I4/mmm Ba2ZrO4(001) on Pm-3m Cu3Au(100) was studied in ML-r²SCAN+rVV10 (remark: this method failed a lab check), where its separation work equals 1.21 J m-2.